Machine-learning estimates, not calculations

When the interstitial I atom [-1] in polar orthorhombic HfO2 is calculated with ML-r2SCAN, the long-range migration barrier is 1.15 eV. When a nearest-neighbor pair of P substituting for O and substitutional Ag on the Al sublattice in θ-Al2O3 [C2/m] is calculated with ML-HSE06, the association energy for Ag_Al(-1) + P_O(+3) → Ag_Al–P_O(+2) is 4.37 eV. When interstitial C next to interstitial H in SiGe, ordered as zinc blende (the real alloy is random) is calculated with estimated HSE06 (remark: shallow levels aren't counted), the 0/-1 ionization level above the VBM is 0.55 eV. We ran ML-HSE06 on interstitially diffusing P in charge state +1 in Ga2O3 [C2/m] (β-phase) and found that its migration barrier is 0.94 eV. When aluminum at a carbon site paired with a H_i interstitial in 4H-SiC is calculated with ML-estimated HSE06, the binding energy of the +2 complex is 0.66 eV. We ran ML-predicted HSE06 on Sr on Si's site next to Zr on Si's site in α-quartz SiO2 [P3221] and found that its Fermi-level-dependent binding energy at mid-gap is 0.1 eV. When a nearest-neighbor pair of an extra, interstitial beryllium atom and beryllium replacing a silicon atom in orthorhombic Si2N2O is calculated with ML-estimated HSE06, the defect-pair binding energy for Be_Si(-2) + Be_i(+2) → Be_Si–Be_i(0) is 4.01 eV. We ran ML-estimated HSE06 on a single N vacancy adjacent to the V_N defect in wurtzite AlN (remark: shallow levels aren't counted) and found that its E(+1/0) − E_VBM is 3.74 eV. When the C_O-Sb_Y complex in bixbyite Y2O3 is calculated with surrogate HSE06, the energy released by the reaction C_O(+4) + Sb_Y(+2) → C_O–Sb_Y(+6) is -0.63 eV. We ran estimated r2SCAN on Fe interstitial [+1] in ZrSiO4 [I41/amd] (zircon-type) and found that its hopping barrier for long-range diffusion is 0.44 eV. We ran ML-HSE06 on the Sb_Ga-Y_Ga pair in CuAu-I ordered InGaAs2 [P-4m2] (an ordered alloy) and found that its binding energy (positive if they attract) (between neutral defects) is -0.01 eV. We ran surrogate HSE06 on Ga_i with charge +3 in ZrO2 (tetragonal) and found that its energy barrier for diffusion (excluding formation) is 1.92 eV.